Predictions of a model fitted to DFT (not first-principles results).

When the (2 0 1) PtPdAs surface (space group Pnma, orthorhombic) is calculated with ML-r²SCAN+rVV10, the specific surface energy is 1.1 J m⁻².
We ran ML-r²SCAN+rVV10 on the (0 0 1) CaBe$_{2}$As$_{2}$ surface (space group I4/mmm, tetragonal) and found that its specific surface energy is 0.7 J m⁻².
When the (10$\bar{1}$2) Fe$_{3}$CoP$_{4}$ surface (space group P3$_{1}$, trigonal) is calculated with ML-r²SCAN, the specific surface energy is 1.7 J m⁻².
When the (11$\bar{2}$3) Sc$_{5}$Sn$_{2}$Ta$_{3}$Os$_{10}$ surface (space group R3m, rhombohedral) is calculated with ML-r²SCAN, the specific surface energy is 2.8 J m⁻².
We ran ML-GGA-PBEsol on an ErCu4Be(0001) slab (space group R3m) and found that its specific surface energy is 1.7 J m⁻².
We ran ML-r²SCAN on the (1 0 $\bar{2}$) Ba$_{2}$ZnO$_{2}$ surface (space group P2$_{1}$/c, monoclinic) and found that its specific surface energy is 0.4 J m⁻².
When the (1 2 1) IrZn$_{4}$ surface (space group I4/m, tetragonal) is calculated with ML-r²SCAN, the specific surface energy is 1.1 J m⁻².
When the (0 4 1) Hf$_{2}$Rh$_{5}$Ga$_{3}$ surface (space group Cmc2$_{1}$, orthorhombic) is calculated with ML-r²SCAN, the specific surface energy is 1.9 J m⁻².